The numbers that follow are not calculations or measurements: all are machine-learned estimates of what the specified method would give. Some random noise has been added.

We report the ML-HSE06 hybrid DFT E_bind (neutral defects, positive = bound) for the As_{Ti}-Alᵢ complex in anatase TiO₂ as about 0.4 eV.
For La on Sn's site next to interstitial Cu in alpha-SnO (P4/nmm), the Eb (isolated defects minus complex) for neutral defects at the ML-HSE06 hybrid DFT level of theory is about 0.7 eV.
ML-HSE06 hybrid DFT predicts the association energy for neutral defects (energy released on pairing) for a H dopant on a Sb site next to Mn in an interstitial position in gallium(III) antimonide (GaSb) to be 2.3 eV.
Our ML-HSE06 hybrid DFT estimate of the E_bind for neutral defects (positive if bound) for Se on As's site next to Si on As's site in cubic BAs (F-43m) is 2.0 eV.
For reference, the ML-HSE06 hybrid DFT E_bind (energy released on pairing) for neutral defects for selenium-site phosphorus next to a boron interstitial (P_Se–Bᵢ) in ZnSe is about 2.8 eV.
ML-HSE06 hybrid DFT binding energy (positive if they attract) (between neutral defects) for vanadium at the silicon position neighboring gallium at the silicon position in zircon-type O4SiZr: 5.16 eV.
The value we adopt for the ML-HSE06 hybrid DFT binding energy of the complex (neutral pair from neutral constituents, positive = bound) of a defect pair of a Se vacancy and H replacing Se in zinc-blende ZnSe (No. 216) is 1.78 eV.
The E_bind (neutral pair from neutral constituents, positive = bound) that ML-HSE06 hybrid DFT assigns to Re on Al's site next to interstitial Al in wurtzite AlN (P63mc) is 0.7 eV.
In the ML-HSE06 hybrid DFT description of Cu on Zn's site next to interstitial C in zinc-blende ZnS (F-43m), the association energy (neutral pair from neutral constituents, isolated defects minus complex) is 2.1 eV.
Going by ML-HSE06 hybrid DFT, the pair binding energy for neutral pair from neutral constituents (energy released on pairing) for the In–Sr complex (In_Y–Sr_Y) in C-type O3Y2 should be 0.5 eV.
The binding energy for neutral defects (positive = bound) for the complex formed by a vanadium interstitial and a Zn interstitial in 2H-WSe2, according to ML-HSE06 hybrid DFT, is 1.2 eV.
The ML-HSE06 hybrid DFT prediction for the association energy (energy cost of separating the pair) for neutral defects of a vanadium-for-zinc substitution neighboring a bismuth-for-sulfur substitution in cubic ZnS is 3.39 eV.
We report the ML-HSE06 hybrid DFT binding energy (positive if they attract) (between neutral defects) for Be on C's site next to interstitial Ag in C (Fd-3m) as 9.8 eV.
We report the ML-HSE06 hybrid DFT pairwise binding energy for one vanadium atom in place of a host W atom in the first coordination shell of S at a site normally held by Se in WSe2 monolayer (remark: all defects neutral) as 0.7 eV.
In ML-HSE06 hybrid DFT, the binding energy (positive if they attract) (between neutral defects) associated with the complex formed by a missing O atom and Sr-site W in tetragonal SrTiO3 (I4/mcm) is 0.21 eV.
ML-HSE06 hybrid DFT binding energy (positive if they attract) (between neutral defects) for an interstitial Ni atom next to an interstitial Ni atom in wurtzite AlN: 2.3 eV.
In this work, the binding energy (positive if they attract) (between neutral defects) for Bi on O's site next to H on O's site in theta-Al2O3 (C2/m) at the ML-HSE06 hybrid DFT level is about -0.7 eV.
